Approximate values: calculated results with some random noise added.

According to approximate r²SCAN+rVV10 with HSE06 band edges, the valence band offset Ev(MgB4) − Ev(Bi2O2Se) for Pnma MgB4(001) on I4/mmm Bi2O2Se(112) equals about 1.28 eV.
Note that the approximate r2SCAN meta-GGA migration barrier in the (0 0 1) plane for Ga diffusing interstitially in rhombohedral YOF (R-3m, no. 166, rhombohedral, q=+3) (remark: In r2SCAN a form with the displaced host atom further from the guest, or the host further rearranged, lies up to 0.4 eV below the lowest compact form; In r2SCAN the search met a form with two or more host atoms on other elements' sites, 2.1 eV under the path's top) is 1.76 eV.
If approximate HSE06 hybrid DFT is used for a substitutional Fe impurity (Ga or In site) at the In0.5Ga0.5As/InP(001) interface (1.43×10¹⁴ cm⁻²), the resulting energy of segregation to the interface from within InP is about -0.1 eV.
Modelling a nearest-neighbor P_Te–N_Te pair in cubic ZnTe with approximate HSE06 hybrid DFT, one finds that the association energy (positive if bound) for neutral defects is about -0.04 eV.
The entry for Sn in place of Al or Ga at the interface of Al0.25Ga0.75N on GaN(0001) (0.95×10¹⁴ per cm²) records the approximate r2SCAN meta-GGA energy of segregation to the interface from within GaN as 0.0 eV.
Approximate r2SCAN meta-GGA | vacancy-assisted diffusion of substitutional Cr on Cu sites in cubic Cu (Fm-3m, no. 225, fcc) | barrier to long-range migration in three dimensions | 1.18 eV
The short answer is that the approximate r²SCAN+rVV10 with HSE06 band edges conduction band offset Ec(Lu2O3) − Ec(CsBr) for Ia-3 Lu2O3(110) on Pm-3m CsBr(110) is 0.7 eV.
The table lists the approximate r²SCAN+rVV10 with HSE06 band edges hole barrier height for cubic NdSe(100) on top of orthorhombic LaYO3(001) (remark: this method failed a lab check: a barrier's change between two metals on one substrate; 4f levels left out) as about 4.0 eV.
We consider H diffusing interstitially in hexagonal SiC (P6_3mc, no. 186, 4H, q=+1), for which the approximate HSE06 hybrid DFT migration barrier in the (0 0 1) plane is about 0.64 eV.
The table lists the approximate PBE0 (2+/+) level relative to the valence band maximum for a nearest-neighbor Si_B–C_B pair in hexagonal BN as about 3.08 eV.
In approximate r2SCAN meta-GGA, the migration energy along [0 0 1] associated with Be migration by the interstitial mechanism in HfO2 (Pca21, polar orthorhombic, charge +2) is 1.01 eV.
Evaluating the conduction band offset Ec(Tb2O2Te) − Ec(Bi2Te2Se) for a tetragonal Tb2O2Te(103)/rhombohedral Bi2Te2Se(0001) heterostructure (remark: 4f levels left out) with approximate r²SCAN+rVV10 with HSE06 band edges gives about 2.1 eV.
The value we adopt for the approximate HSE06 hybrid DFT migration barrier in the (0 0 1) plane of La diffusing interstitially in rhombohedral LiTaO3 (R3c, no. 161, rhombohedral, q=+3) is about 5.36 eV.
Within approximate r2SCAN meta-GGA, the (0/-) level relative to the valence band maximum for a nearest-neighbor F_i–Y_Ca pair in alpha-CaF2 (remark: the host may rearrange around Y_Ca–F_i(-1)) comes to 7.69 eV.
Q: What is the approximate HSE06 hybrid DFT (2+/+) level relative to the valence band maximum for C on Ga's site next to Sc on Ga's site in wurtzite GaN (P63mc)? A: 0.33 eV.
